Machine-learning estimates, not calculations

ML-r2SCAN+rVV10 gives the hexagonal yttrium diboride (11-20)/tetragonal copper tungsten sulfide (001) interface (remark: this method failed a lab check: work of separation) a work of separation of 1.59 J/m².
ML-r2SCAN+rVV10 gives the tetragonal tantalum dioxide (110)/cubic calcium(100) interface a work of separation of 2.06 J/m².
ML-r2SCAN+rVV10 gives the cubic aluminum(110)/tetragonal AlInAs2(100) [zincblende (110)] interface (remark: this method failed a lab check: work of separation) a work of separation of 1.11 J/m².
ML-r2SCAN+rVV10 gives the tetragonal titanium hydride (112)/cubic tantalum nitride (100) interface a work of separation of 2.52 J/m².
ML-r2SCAN+rVV10 predicts that the cubic zirconium nitride (100)/tetragonal zinc fluoride (110) interface (remark: this method failed a lab check: work of separation) has a work of separation of 1.49 J/m².
ML-r2SCAN+rVV10 gives the iron(110)/calcium zirconate (001) interface (remark: this method failed a lab check: a work of adhesion's change between two substrates) a work of separation of 1.66 J/m².
ML-r2SCAN+rVV10 gives the monoclinic hafnium oxide (11-1)/cubic yttrium platinum antimonide (100) interface a work of separation of 1.11 J/m².
ML-r2SCAN+rVV10 predicts that the cubic tantalum(110)/orthorhombic Ca3SiO(100) interface (remark: this method failed a lab check: work of separation) has a work of separation of 1.23 J/m².
ML-r2SCAN+rVV10 gives the yttrium(0001)/Al-terminated vanadium aluminum carbide (0001) interface (remark: this method has passed no lab check, and failed one on pairs that react) a work of separation of 2.75 J/m².
ML-r2SCAN+rVV10 gives Imm2 Cu2GeTe3(010) on C2/c Ta6S(10-1) a work of separation of 2.1 J/m².
ML-r2SCAN+rVV10 predicts that the cubic cobalt(111)/hexagonal BaAg5(10-10) interface has a work of separation of 2.21 J/m².
ML-r2SCAN+rVV10 gives Fm-3m YH2(110) on R-3m Bi3Se4(0001) a work of separation of 1.87 J/m².